At the ML model of a dielectric-dependent hybrid + spin-orbit coupling level, the β-Ga1.5In0.5O3/β-Al1.5In0.25Ga0.25O3 heterojunction, coherently strained to (010)-oriented β-Ga2O3 (remark: this method failed a lab check) shows a band offset CBM(second layer) − CBM(first layer) of 1.48 eV.